These calculated values have been blurred a little, so none is exact.

The E$_{bind}$ for neutral defects (isolated defects minus complex) that approximate hybrid DFT (HSE06) assigns to Cl on O's site next to a vacancy of Zr in monoclinic ZrO2 (P21/c) (remark: Cl_O–v_Zr(0) can rearrange into a lower defect; the host may rearrange around Cl_O–v_Zr(0); Cl_O–v_Zr can rearrange into a lower defect; the host may rearrange around v_Zr(0); v_Zr can rearrange into a lower defect) is 5.67 eV.
Our approximate DFT (r2SCAN) estimate of the segregation energy at the most favourable site for Pb in Ag at 650 K is -0.04 eV.
Going by approximate r2SCAN with HSE06 band edges, the n-type Schottky barrier height for Ta2B on InGaAs2(001) (remark: this method failed its lab check) should be -0.06 eV.
Using approximate hybrid DFT (HSE06), we find that the interfacial segregation energy relative to bulk Si$_{0.75}$Ge$_{0.25}$ for substitutional Pb on Ge or Si sites at the Si/Si$_{0.75}$Ge$_{0.25}$(001) heterointerface (1.66×10¹⁴/cm²) (remark: the alloy is an ordered stand-in) is -0.06 eV.
The value we adopt for the approximate DFT (r2SCAN) unrelaxed work of separation of the Al$_2$O$_3$–crystalline IrRe interface, with 7 O/nm² at the interface (remark: a learned potential made the glass) is about 2.02 J/m^2.
Here the E$_{form}$(vacancy) for diffusion of iridium-site vanadium via iridium vacancies in fcc Ir (No. 225) is given by approximate DFT (r2SCAN) as 1.2 eV.
